# Output of a DFT surrogate for real and hypothetical materials (not first-principles results)

ML-r²SCAN predicts that the Sn3Bi5As3Se7O3 (33-1) surface (space group Cm) has a γ_surf of 0.3 J/m2.